At the ML-GW (G₀W₀@HSE06) level, Ge5O6 (P-1) shows a predicted energy band gap of 3.74 eV.
According to ML-DFT-r2SCAN, OGe (Pnma) has a mean linear CTE at 300 K of 14.4 ppm/°C.
According to ML-r2SCAN+rVV10 and PBEsol+U, MgZnCd6S8 (I-42m) has a static dielectric constant κ of 8.9.
According to ML-DFT-HSE06, AgBi3Te5 (C2/m) has a predicted energy band gap of 0.47 eV.
At the ML-r2SCAN with hybrid band edges level, amorphous Hf0.5Ga0.5O1.5N0.17 on monolayer MoS2 (remark: a learned potential made the glass; this method failed a lab check) shows a conduction band offset ΔEc (positive if lower in MoS2) of 1.58 eV.
According to ML-DFT-r2SCAN, Rh3Ba4 (Immm) has a modulus of rigidity (G) of 11.6 GPa.
At the ML-r2SCAN+rVV10 level, Ca8As5At (I-4) (temperature: 300 K) shows an isotopically pure κph of 1.53 W m⁻¹ K⁻¹.
According to ML-r2SCAN+rVV10, Mg6RhPt (Amm2) has a modulus of rigidity (G) of 30.8 GPa.
At the ML-DFT-r2SCAN level, NaPdSbO4 (P1) shows an effective mass (holes) of 4.1 m_e.
According to ML-DFT-r2SCAN, Mn10Nb8MoRu (Pm) has a modulus of rigidity (G) of 73 GPa.
According to ML-r2SCAN+rVV10, KSc5Se8 (P21/m) has a K0 of 40.7 GPa.
At the ML-HSE06 on a learned potential's paths level, vacancy-mediated barium self-diffusion in BaHo2NiO5 (Immm) (ion charge: 2, path: the easiest) shows a migration energy barrier of 2.37 eV.
At the ML-r2SCAN+rVV10 level, a-Ga0.07As0.12Te0.67S0.14 (remark: a learned potential made the glass) shows a tensile modulus of 20.3 GPa.
According to ML-DFT-r2SCAN, the Al4SiO4 (110) surface (Cmc21) (from the bulk band edges) has an ionization potential of 5.34 eV.
At the ML-r2SCAN+rVV10 level, C10H9N3O3 (P-1) shows an effective mass (holes) of 7.8 m_e.
According to ML-DFT-r2SCAN, AlAu2SnGe (P4/nmm) has a modulus of rigidity (G) of 18.5 GPa.
At the ML-r2SCAN+rVV10 level, monolayer WSSe (S side down) on VTe2 shows an unrelaxed work of adhesion of 0.29 J m-2.
At the ML model of a dielectric-dependent hybrid + spin-orbit coupling level, β-Al1.25Ga0.75O3/β-Al0.75In0.25GaO3 on β-Al0.25In0.25Ga1.5O3(−201) (remark: this method failed a lab check) shows a conduction band offset ΔEc (positive if lower in β-Al1.25Ga0.75O3) of -0.45 eV.
According to ML-r2SCAN+U, Ca5V3O12F (P63) has an effective mass (holes) of 15.2 m_e.
According to ML-r2SCAN+rVV10, a film of Zn(0001) on corundum-type In2O3(0001) (remark: this method failed a lab check) has an interfacial cleavage energy of 1.13 J m-2.
At the ML-DFT-r2SCAN level, the (Rh_Fe + Fe_Rh) defect complex in Ta2Fe3Rh (P63/mmc) (charge: 0) shows a close anti-site pair energy of 0.03 eV.
According to ML-DFT-r2SCAN, Ca3(AsO4)2 (C2/c) (at 300 K) has an isotopically pure κph of 1.64 W m⁻¹ K⁻¹.
According to ML-DFT-r2SCAN, ScCu2Au8 (C2/m) has an E_f of -0.23 eV/atom.
According to ML-DFT-r2SCAN, Zr4MnRh3 (P4/mmm) has a plasma frequency of 4.48 eV.